Estimated by a model fitted to DFT

[estimated HSE06] monoclinic HfO2, complex of a B_Hf substitution and an extra, interstitial O atom (remark: shallow levels aren't counted): thermodynamic charge transition level (0/-1) from the valence band = 1.66 eV